Surrogate-model predictions

strontium zirconate (100) (Pm-3m) deposited on CZTSe (100) (I-4) | estimated r2SCAN+rVV10 | work of separation 0.5 J/m²